ML-r²SCAN predicts that ZrCaO3 [C2/c] has an ε_∞ (r2SCAN) of 3.8. ML-r²SCAN predicts that Ga15FeSi16O48 [P31m] has an ε_∞ (r2SCAN) of 3.4. ML-r²SCAN predicts that HgLi2I4 [I-42m] has an electronic dielectric constant of 3.8. ML-PBE0 gives YBO3 [R-3c] an electronic dielectric constant of 3.0. ML-r²SCAN predicts that Zn3SiAg2S6 [Pc] has an ε_∞ (r2SCAN) of 5.7. ML-HSE06+D3 predicts that AlTeI [R3m] has an electronic dielectric constant of 5.6. ML-HSE predicts that MgCaF4 [P2/c] has an electronic dielectric constant of 2.0. ML-HSE predicts that Mg2BaSb2 [P-3m1] has an electronic dielectric constant of 9.